Q: What does ML-DFT-HSE06 give for Ba3CaRh8 (R3m)?
A: The predicted band gap is 0.0 eV.

Task: estimate the ML-DFT-HSE06 result for BaLuCuS3 (Cmcm).
Answer: predicted band gap 2.1 eV

Task: estimate the ML-DFT-HSE06 result for In3TaO7 (Cmmm).
Answer: predicted band gap 3.2 eV

Q: What does ML-DFT-HSE06 give for tetragonal Ba1 Ca2 (I4/mmm, #139)?
A: The predicted band gap is 0.0 eV.

Task: estimate the ML-DFT-HSE06 result for monoclinic Ba2 Cu2 Pu1 Se5 (C2/m, #12).
Answer: predicted band gap 0.5 eV

Q: What does ML-DFT-HSE06 give for NaLiPaS4 (C2)?
A: The predicted band gap is 1.9 eV.

Q: What does ML-DFT-HSE06 give for monoclinic As1 O4 Tl1 Zn1 (P2₁, #4)?
A: The predicted band gap is 4.7 eV.

Task: estimate the ML-DFT-HSE06 result for orthorhombic Ag1 Ca1 F6 Rb2 (Imm2, #44).
Answer: predicted band gap 2.4 eV

Task: estimate the ML-DFT-HSE06 result for monoclinic La4 N2 Pt1 Te2 (C2/m, #12).
Answer: predicted band gap 1.2 eV

Q: What does ML-DFT-HSE06 give for orthorhombic Co1 Ge3 Ni2 O9 S3 (Pnnm, #58)?
A: The predicted band gap is 2.9 eV.

Task: estimate the ML-DFT-HSE06 result for trigonal Br6 Li1 Ru1 Tl1 (P312, #149).
Answer: predicted band gap 1.2 eV

Q: What does ML-DFT-HSE06 give for orthorhombic Cs1 Cu3 Lu2 Te5 (Cmcm, #63)?
A: The predicted band gap is 1.4 eV.

Task: estimate the ML-DFT-HSE06 result for monoclinic C₁₀H₁₆N₄Se₃ (P2₁, #4).
Answer: predicted band gap 3.1 eV

Q: What does ML-DFT-HSE06 give for monoclinic Br6 Nb3 Se10 Zr1 (Cm, #8)?
A: The predicted band gap is 1.4 eV.

Task: estimate the ML-DFT-HSE06 result for orthorhombic Pr1 Se3 Sr1 (P2₁2₁2₁, #19) (remark: 4f levels left out).
Answer: predicted band gap 1.2 eV

Q: What does ML-DFT-HSE06 give for rhombohedral Bi15 Gd16 O48 Sb1 (R3, #146)?
A: The predicted band gap is 3.4 eV.

Task: estimate the ML-DFT-HSE06 result for cubic Bi2 Mg1 O4 (Fd3̄m, #227).
Answer: predicted band gap 3.0 eV

Task: estimate the ML-DFT-HSE06 result for tetragonal Ba1 Fe1 O6 Ta1 Zn1 (P4mm, #99).
Answer: predicted band gap 3.4 eV

Task: estimate the ML-G0W0 with spin-orbit coupling result for Lu2Hf4O11 (Cm).
Answer: predicted band gap 6.6 eV

Task: estimate the ML-DFT-HSE06 result for tetragonal Br4 Cs2 Se1 (I4/mmm, #139).
Answer: predicted band gap 3.0 eV

Task: estimate the ML-DFT-HSE06 result for tetragonal Ag1 Br4 K1 Na2 (P4̄2m, #111).
Answer: predicted band gap 3.9 eV

Task: estimate the ML-DFT-HSE06 result for AcK2Pt3Bi2 (R-3m).
Answer: predicted band gap 0.0 eV

Task: estimate the ML-DFT-HSE06 result for LiCoVO4 (Pnma).
Answer: predicted band gap 3.5 eV

Q: What does ML-DFT-HSE06 give for rhombohedral silver hexachloroplatinate(IV) (R3̄, #148)?
A: The predicted band gap is 2.8 eV.